# Approximate values from a learned model for possibly hypothetical materials (not simulated directly)

Formula, Space group, Method, Remark, Result
Cu1 Li1 Np1 S3(101) surface, Pmm2, ML-r2SCAN+rVV10, -, ionisation energy 5.00 eV
Al3 Ni1 Zr2, R-3m, ML-r2SCAN+rVV10, -, incompressibility 133 GPa
K3GaO3, C2/m, ML-r2SCAN+U, -, orientation-averaged linear expansion coefficient α(300 K) 21.1 ppm/K
single-layer h-BN/Pt(111) interface, -, ML-r2SCAN+rVV10, -, unrelaxed work of separation W_sep 0.49 J m-2
As3 Ba2 Zn2, C2/m, ML-DFT (r2SCAN), -, static dielectric constant κ 21.2
amorphous InTaO4 on 4H-SiC, -, ML-r2SCAN with hybrid band edges, a learned potential made the glass; this method failed a lab check, CBM of InTaO4 relative to 4H-SiC -0.61 eV
Au11 La1 Sn1, C2/m, ML-DFT (r2SCAN), -, formation energy -0.25 eV atom⁻¹
Al1 F12 Ga1 K2 Pb1 Sr1, P-1, ML-DFT (r2SCAN), -, m_e* 1.74 m₀